Task: estimate the ML-r2SCAN+rVV10 with HSE06 band edges result for Zr(0001) on a B2O3(01−11) (trigonal boria structure) substrate.
Answer: electron injection barrier 3.11 eV

Task: estimate the ML-r2SCAN+rVV10 with HSE06 band edges result for Pd(111) on a TiO2(101) (anatase structure) substrate.
Answer: electron injection barrier 0.46 eV

Q: What does ML-r2SCAN+rVV10 with HSE06 band edges give for Ca(111) on a ZnGa2O4(001) (spinel structure) substrate?
A: The electron injection barrier is 0.00 eV.

Task: estimate the ML-r2SCAN+rVV10 with HSE06 band edges result for RuAl(110) on a LaGaO3(120) (orthorhombic perovskite structure) substrate.
Answer: electron injection barrier 2.30 eV

Q: What does ML-r2SCAN+rVV10 with HSE06 band edges give for Sb(0001) on a Ti-ended CaTiO3(010) (orthorhombic perovskite structure) substrate?
A: The electron injection barrier is 1.04 eV.

Task: estimate the ML-r2SCAN+rVV10 with HSE06 band edges result for Cr(110) on a GaPO4(01−12) (berlinite structure) substrate.
Answer: electron injection barrier 2.49 eV

Q: What does ML-r2SCAN+rVV10 with HSE06 band edges give for Ce(001) on a ScPO4(100) (zircon structure) substrate?
A: The electron injection barrier is 1.38 eV.

Task: estimate the ML-r2SCAN+rVV10 with HSE06 band edges result for CuZn(110) on a Mg-ended KMgF3(001) (cubic perovskite structure) substrate.
Answer: electron injection barrier 4.78 eV

Task: estimate the ML-r2SCAN+rVV10 with HSE06 band edges result for Na(110) on a ZnTiO3(10−14) (ilmenite structure) substrate.
Answer: electron injection barrier 0.65 eV

Task: estimate the ML-r2SCAN+rVV10 with HSE06 band edges result for Ta(110) on a BaO-ended BaTiO3(001) (cubic perovskite structure) substrate.
Answer: electron injection barrier -0.15 eV

Q: What does ML-r2SCAN+rVV10 with HSE06 band edges give for AgMg(110) on an Al2SiO5(101) (andalusite structure) substrate?
A: The electron injection barrier is 2.17 eV.

Q: What does ML-r2SCAN+rVV10 with HSE06 band edges give for Au(111) on a LaGaO3(120) (orthorhombic perovskite structure) substrate?
A: The electron injection barrier is 2.99 eV.

Task: estimate the ML-r2SCAN+rVV10 with HSE06 band edges result for TiAl(101) on a HfO2(111) (baddeleyite structure) substrate.
Answer: electron injection barrier 1.38 eV

Q: What does ML-r2SCAN+rVV10 with HSE06 band edges give for W(110) on a CaMoO4(112) (scheelite structure) substrate?
A: The electron injection barrier is 0.65 eV.

Task: estimate the ML-r2SCAN+rVV10 with HSE06 band edges result for Os(0001) on LiF(110) (rock salt structure).
Answer: electron injection barrier 6.29 eV

Q: What does ML-r2SCAN+rVV10 with HSE06 band edges give for Pb(111) on a NaTaO3(120) (orthorhombic perovskite structure) substrate?
A: The electron injection barrier is -0.06 eV.

Q: What does ML-r2SCAN+rVV10 with HSE06 band edges give for Sb(0001) on ZnAl2O4(001) (spinel structure)?
A: The electron injection barrier is 2.97 eV.

Task: estimate the ML-r2SCAN+rVV10 with HSE06 band edges result for Na(110) on a HfSiO4(101) (zircon structure) substrate.
Answer: electron injection barrier 2.29 eV

Task: estimate the ML-r2SCAN+rVV10 with HSE06 band edges result for Bi(0001) on a LiTaO3(10−10) (lithium niobate structure) substrate.
Answer: electron injection barrier 1.58 eV

Task: estimate the ML-r2SCAN+rVV10 with HSE06 band edges result for Li(110) on MgGa2O4(001) (spinel structure).
Answer: electron injection barrier 0.36 eV

Q: What does ML-r2SCAN+rVV10 with HSE06 band edges give for Ta(110) on a LiAlO2(100) (γ-LiAlO2 structure) substrate?
A: The electron injection barrier is 1.99 eV.

Q: What does ML-r2SCAN+rVV10 with HSE06 band edges give for Ag(111) on a SiC(110) (zinc blende structure) substrate?
A: The electron injection barrier is 0.56 eV.

Task: estimate the ML-r2SCAN+rVV10 with HSE06 band edges result for CuZn(110) on a SrO-ended SrTiO3(001) (cubic perovskite structure) substrate.
Answer: electron injection barrier 1.07 eV

Q: What does ML-r2SCAN+rVV10 with HSE06 band edges give for Ag(111) on MgWO4(−111) (wolframite structure)?
A: The electron injection barrier is 0.63 eV.

Q: What does ML-r2SCAN+rVV10 with HSE06 band edges give for Cu(111) on a Sr-ended SrZrO3(101) (orthorhombic perovskite structure) substrate?
A: The electron injection barrier is 1.99 eV.

Task: estimate the ML-r2SCAN+rVV10 with HSE06 band edges result for Ca(001) on a Nb2O5(100) (B-type pentoxide structure) substrate.
Answer: electron injection barrier 0.26 eV

Q: What does ML-r2SCAN+rVV10 with HSE06 band edges give for Pt(001) on LaAlO3(10−14) (rhombohedral perovskite structure)?
A: The electron injection barrier is 2.37 eV.

Q: What does ML-r2SCAN+rVV10 with HSE06 band edges give for Sn(100) on Y2O3(110) (bixbyite structure)?
A: The electron injection barrier is 2.09 eV.

Task: estimate the ML-r2SCAN+rVV10 with HSE06 band edges result for RuAl(110) on a SrMoO4(001) (scheelite structure) substrate.
Answer: electron injection barrier 0.94 eV

Q: What does ML-r2SCAN+rVV10 with HSE06 band edges give for Na(110) on a BN(0001) (layered boron nitride structure) substrate?
A: The electron injection barrier is 1.53 eV.

Task: estimate the ML-r2SCAN+rVV10 with HSE06 band edges result for Tl(0001) on a MgCO3(10−14) (calcite structure) substrate.
Answer: electron injection barrier 2.10 eV

Task: estimate the ML-r2SCAN+rVV10 with HSE06 band edges result for CuZn(110) on AlF3(10−10) (rhombohedral trifluoride structure).
Answer: electron injection barrier 2.45 eV